# Machine-learning estimates for materials that may not exist (not calculations)

| Crystal | Symmetry | Theory | Remark | Result |
|---|---|---|---|---|
| Tm2Hf5Ru6Pt2 | Amm2, no. 38 | ML-r²SCAN | 4f levels left out | predicted band gap with spin-orbit coupling 0.00 eV |
| Pr3Si2O8Br | C2/c, no. 15 | ML-r²SCAN | - | ionic permittivity 11.2 |
| Zr7Sc9Ag7PoTe28S2 | P21/c, no. 14 | ML-r2SCAN+rVV10 shifted to the HSE06 gap | - | birefringence at long wavelengths 0.28 |
| MgSc2SiN4 | Pmn21, no. 31 | ML-DD-r2SCANH with spin-orbit coupling | - | excess of the least direct gap over the band gap by DD-r2SCANH 0.108 eV |